formula, space group, case, theory, isotopically pure lattice thermal conductivity [W/mK]
BeNiMo4O10, Cmcm, at 300 K, ML-r2SCAN+U, 16.5